Estimates, from a fitted model

For each compound: ML-estimated static permittivity; ML-estimated fundamental gap [eV]; ML-estimated hardness [GPa]; ML-estimated Debye temperature Θ_D [K]
Se0.96S0.04O2: 11 4.3 2.52 235
LiScSe2O6: 9 5.5 3.38 351
YRuO3: 15 0.72 12.8 460
B4Ge3O12: 5.3 5.7 9.0 486
Na2Ca2Ge2O7: 9 4.8 4.49 424
CaF8Mo: 6.0 4.7 1.83 284
Ba2DyNbCe0.0176Gd0.0004O6.04: 41 3.8 7.4 431
LaFe0.9Ni0.1O3: 30 2.1 7.5 456
SrHf0.4Ti0.6O3: 79 3.4 10.2 493
TmTaO4: 17 5.1 5.1 403
MgGa8O13: 11 5.1 13.0 560
ScI3: 7.4 2.8 1.03 134
BaSe2O7: 9 4.7 2.12 250
Ba2Mg0.93Zn0.07WO6 (Fm-3m): 18 3.6 11.2 416
ScFeW2O9: 18 2.4 6.8 412
Sr2MgSi2Se7: 10 3.0 2.58 232